# A fitted model's guesses (not first-principles results)

ZrSc3Fe3As3 in P4/mmm by ML-r2SCAN meta-GGA → modulus of elasticity in tension 157 GPa
Na5Cu15I14Br21 in Pbcn by ML-r2SCAN meta-GGA → estimated logarithmic volume derivative of the minimum direct bandgap 0.47 eV
Ca4MgGe2N6 in P-4 by ML-r2SCAN meta-GGA → phonon contribution to the Helmholtz free energy (T = 50 K) 64.7 meV per atom
La4Cu4I3 in C2/m by ML-r2SCAN+rVV10 → crystallographic density D_x 6.39 g/cm³
La3CoGe in P21/m by ML-r2SCAN meta-GGA → spin polarization P at the Fermi energy 5 %
Ba6Y4Sc3Sb3O23 in P21/c by ML-r2SCAN meta-GGA → phonon contribution to the Helmholtz free energy (T = 298 K) 21 meV per atom
Sr2CrGaC in P4/mmm by ML-r2SCAN meta-GGA → D(E_F) 0.399 per eV per atom
KLi4TlBi2I12 in P-4m2 by ML-r2SCAN+rVV10 → m*_DOS (electrons) 1.48 m₀
BaAg2InF8 in P-1 by ML-r2SCAN meta-GGA → hydrostatic bulk modulus 45 GPa
Ca2Ce3Zr3NbIr in P63/mmc by ML-r2SCAN meta-GGA → interband part of Im ε(ω) at a photon energy of 1.25 eV 34.7
Ta10Ga6B in P-31m by ML-r2SCAN meta-GGA → crystallographic density D_x 13.8 g/cm³
RaBa(O2)2 in Cmmm by ML-r2SCAN meta-GGA → frequency of the highest polar LO mode 813 cm^-1